Estimates, from a fitted model

# ML-estimated transverse sound velocity [km/s]; ML-estimated formation enthalpy [eV per atom]
As5 Cu1 Fe6 Mg2 | 2.63 -0.26
Hf0.01Ti0.99N0.927 | 6.1 -1.78
Ba1 Si1 Sr1 | 2.03 -0.43
Eu1 Ni9 P6 Rh1 | 2.96 -0.71
GaP0.9Sb0.1 | 3.43 -0.47
Zr3GeCl | 2.94 -1.15
Fe1.01S0.01Se0.99 | 1.91 -0.36
Mo1 Ni1 S3 | 2.86 -0.71
Mg2Si2H2O7 | 4.69 -2.71
Ge1 Y3 (Pm-3n, No. 223) | 2.73 -0.61
Eu2CdSb2 | 1.89 -0.97
Cu0.5Ag0.5InTe2 (I-42d) | 1.67 -0.31
Cu1 H12 O4 Sn1 | 2.03 -0.57
Ni0.95Ir0.05 | 3.00 0.00
Ba13 Ir1 Sr2 | 1.26 -0.05